Machine-learning estimates, not calculations

When a pair made of sodium in an interstitial position and sodium in an interstitial position (Na(i)–Na(i)) in zinc-blende silicon carbide is calculated with estimated hybrid DFT (HSE06), the pairing energy (Fermi level in the middle of the gap, positive means attraction) is -0.33 eV.
We ran ML-predicted hybrid DFT (HSE06) on N on O's site next to Se on O's site in monoclinic HfO2 [P21/c] (remark: shallow levels aren't counted) and found that its transition level ε(1+/1−) measured from the VBM is 2.69 eV.
When a pair made of a niobium dopant on a gallium site and a silicon dopant on a gallium site (NbGa–SiGa) in beta-gallium(III) oxide [C2/m, No. 12] is calculated with ML-predicted hybrid DFT (HSE06) (remark: shallow levels aren't counted), the transition level ε(2+/1+) measured from the VBM is 3.29 eV.
When Se on Si's site next to interstitial F in diamond cubic Si [Fd-3m] is calculated with estimated hybrid DFT (HSE06), the pairing energy (neutral pair from neutral constituents, positive means attraction) is 1.52 eV.
When Ba on Zr's site next to interstitial F in monoclinic ZrO2 [P21/c] is calculated with surrogate hybrid DFT (HSE06) (remark: shallow levels aren't counted), the transition level ε(1−/3−) measured from the VBM is 2.28 eV.
When a pair made of a fluorine dopant on an oxygen site and a germanium dopant on a zinc site (FO–GeZn) in zinc oxide is calculated with surrogate hybrid DFT (HSE06) (remark: shallow levels aren't counted), the transition level ε(3+/1+) measured from the VBM is 1.52 eV.
When P on Ti's site next to Y on Ti's site in tetragonal SrTiO3 [I4/mcm] is calculated with estimated hybrid DFT (HSE06), the pairing energy (Fermi level at the conduction band minimum, positive means attraction) is -0.01 eV.
When a pair made of a gallium dopant on an oxygen site and sodium in an interstitial position (Ga(O)–Na(i)) in rutile tin dioxide is calculated with estimated hybrid DFT (HSE06), the pairing energy ((Ga(O)–Na(i)) (q = +1) from Ga(O) (q = 0) + Na(i) (q = +1), positive means attraction) is 0.36 eV.
We ran ML-estimated hybrid DFT (HSE06) on F on O's site next to K on Cu's site in Cu2O [Pn-3m] and found that its pairing energy ((F(O)–K(Cu)) (q = -1) from F(O) (q = -1) + K(Cu) (q = 0), positive means attraction) is 0.77 eV.
When a pair made of a gallium dopant on an oxygen site and a nitrogen dopant on an oxygen site (GaO–NO) in bixbyite scandia is calculated with ML-hybrid DFT (HSE06), the pairing energy ((Ga(O)–N(O)) (q = -1) from Ga(O) (q = 0) + N(O) (q = -1), positive means attraction) is 0.9 eV.
When a pair made of a phosphorus dopant on a zinc site and a rhenium dopant on a zinc site (PZn–ReZn) in zinc selenide is calculated with surrogate hybrid DFT (HSE06), the pairing energy (Fermi level in the middle of the gap, positive means attraction) is -0.06 eV.
When Br migration by the interstitial mechanism in SnO [P4/nmm] (tetragonal, charge +1) is calculated with estimated DFT (r2SCAN), the migration barrier is 0.79 eV.